Rough figures, taken from calculations and perturbed at random.

The approximate DFT-HSE06 data give the metastable transition level ε(0/1+) measured down from the CBM for a Hf atom occupying a Si lattice site adjacent to a F atom occupying an O lattice site in alpha-quartz silica as 2.2 eV.
In the case of the H interstitial adjacent to a Ti vacancy defect in tetragonal STO (remark: sensitive to the host's soft mode; the perfect host can distort, which the reference lacks; the host may rearrange around v_Ti–H_i(0)), the metastable transition level ε(1−/0) measured down from the CBM from approximate DFT-HSE06 is about 1.86 eV.
We consider a Sr vacancy defect adjacent to a Na atom occupying a Sr lattice site in antiferrodistortive STO (remark: sensitive to the host's soft mode; the perfect host can distort, which the reference lacks), for which the approximate DFT-HSE06 metastable transition level ε(3−/2−) measured down from the CBM is 3.37 eV.
Density functional theory with approximate DFT-HSE06 puts the metastable transition level ε(1+/2+) measured down from the CBM for the H interstitial adjacent to an O vacancy defect in HZO (Pc, #7, an ordered alloy) (remark: the atom fills the vacancy) at 4.0 eV.
Question: For a B atom occupying a Be lattice site adjacent to a B atom occupying a Be lattice site in bromellite (beryllium oxide) (remark: the host may rearrange around B_Be–B_Be(-4); B_Be–B_Be(-4) may not be converged), what is the metastable transition level ε(4−/3−) measured down from the CBM in approximate DFT-HSE06? Answer: 1.7 eV.
The entry for O vacancy in hexagonal La2O3 (P-3m1) (remark: a level of v_O(-1) may be missing) records the approximate DFT-HSE06 metastable transition level ε(2−/1−) measured down from the CBM as about 0.5 eV.
Approximate DFT-HSE06 | a Zr atom occupying a Sc lattice site adjacent to a N atom occupying an O lattice site in C-type scandia (remark: N_O–Zr_Sc(+5) has rearranged away from the named sites; N_O–Zr_Sc(+5) may not be converged) | metastable transition level ε(4+/5+) measured down from the CBM | 4.34 eV
The approximate DFT-HSE06 metastable transition level ε(1−/0) measured down from the CBM for the H interstitial adjacent to a Li atom occupying a Be lattice site in wurtzite beryllium oxide (P63mc, #186) is about 2.37 eV.
For reference, the approximate DFT-HSE06 metastable transition level ε(0/1+) measured down from the CBM for the H interstitial adjacent to the H interstitial in c-boron nitride is 4.63 eV.
Method: approximate DFT-HSE06; property: metastable transition level ε(0/1+) measured down from the CBM; structure: a Te vacancy defect adjacent to an Al atom occupying a Zn lattice site in zinc telluride (remark: the host may rearrange around Al_Zn–v_Te(0); Al_Zn–v_Te can rearrange into a lower defect); value: about 0.7 eV.
Using approximate DFT-HSE06, we find that the metastable transition level ε(3−/2−) measured down from the CBM for the H interstitial adjacent to a Zr vacancy defect in zircon-type ZrSiO4 is about 5.13 eV.
